# A fitted model's guesses for real and hypothetical materials (not first-principles results)

When KAs4O6At [P6/mmm] is calculated with ML-HSE06, the predicted energy gap is 3.3 eV.
We ran ML-HSE06+D3 on Bi2GeS5 [P-1] and found that its predicted energy gap is 2.0 eV.
We ran ML-HSE06 on AgMnIrS4 [Imma, no. 74] and found that its predicted energy gap is 0.1 eV.
We ran ML-PBE0 on Rb2YF5 [Pnma, no. 62] and found that its predicted energy gap is 9.6 eV.
We ran ML-DD-RSH-CAM on ordered Al1.75Ga0.25Se3 [Cc, no. 9] and found that its predicted energy gap is 3.3 eV.
When MgAl2GeN4 [P21] is calculated with ML-DD-r2SCANH with spin-orbit coupling, the predicted energy gap is 5.7 eV.
We ran ML-HSE06 on Bi8In3IrTa4O27F [P1] and found that its predicted energy gap is 1.9 eV.
We ran ML-HSE06 on K3Hf2In2Ag3O10 [Cm, no. 8] and found that its predicted energy gap is 2.8 eV.
When RbAgFeF6 [Pnma, no. 62] is calculated with ML-HSE06, the predicted energy gap is 2.4 eV.
We ran ML-HSE06 on BaLaGaTiO6 [F-43m, no. 216] and found that its predicted energy gap is 4.7 eV.
When Bi2In3O5F5 [P-1, no. 2] is calculated with ML-HSE06, the predicted energy gap is 3.9 eV.
We ran ML-HSE06 on CaYON [P4/mmm, no. 123] and found that its predicted energy gap is 1.6 eV.
We ran an ML model of an optimally tuned hybrid with spin-orbit coupling on Hg(BrO3)2 [Pca21, no. 29] and found that its predicted energy gap is 5.1 eV.
We ran ML-DD-r2SCANH with spin-orbit coupling on Ba3SnO5 [C2, no. 5] and found that its predicted energy gap is 5.2 eV.
When Ge3H14N2O11S2U [P2/c, no. 13] is calculated with ML-HSE06, the predicted energy gap is 4.0 eV.
We ran ML-HSE06 on ZnGeSiO5 [Pc] and found that its predicted energy gap is 4.9 eV.
When In3Sb5O12 [I-43m, no. 217] is calculated with ML-HSE06, the predicted energy gap is 3.5 eV.
When Po2Ti3S6 [R3c] is calculated with ML-HSE06, the predicted energy gap is 0.0 eV.
When K2(NO2)Br [Pmc21, no. 26] is calculated with ML-HSE06+D3, the predicted energy gap is 4.5 eV.
When CaTiO3 [R-3, no. 148] is calculated with ML-HSE06, the predicted energy gap is 5.4 eV.
When CsYCdGeSe3S2 [Pc] is calculated with ML-HSE06, the predicted energy gap is 2.8 eV.
We ran ML-HSE06 on Li3YMn2Zr2N6 [Cm] and found that its predicted energy gap is 2.0 eV.
When Sc2O(TeO3)2 [C2/c, no. 15] is calculated with an ML model of an optimally tuned hybrid with spin-orbit coupling, the predicted energy gap is 5.3 eV.
When KRb3CaCr3Br6Cl6 [P1, no. 1] is calculated with ML-HSE06, the predicted energy gap is 2.7 eV.
When CaAl2Br8 [C2/m, no. 12] is calculated with ML-HSE06, the predicted energy gap is 5.3 eV.
We ran ML-HSE06 on AuMgO3 [R3] and found that its predicted energy gap is 1.6 eV.
When Ba2PbZrO6 [R-3] is calculated with ML-HSE06, the predicted energy gap is 3.8 eV.
When Zn5S4O [P3m1, no. 156] is calculated with ML-G0W0 with spin-orbit coupling, the predicted energy gap is 2.8 eV.
We ran ML-HSE06 on Na2Po [Fm-3m, no. 225] and found that its predicted energy gap is 2.0 eV.
When Mg3CoO4 [R-3m] is calculated with ML-HSE06, the predicted energy gap is 4.3 eV.
We ran ML-HSE06 on MgCa2GeI2 [Fddd, no. 70] and found that its predicted energy gap is 1.3 eV.
We ran ML-HSE06 on TlRhO2 [R-3m, no. 166] and found that its predicted energy gap is 1.2 eV.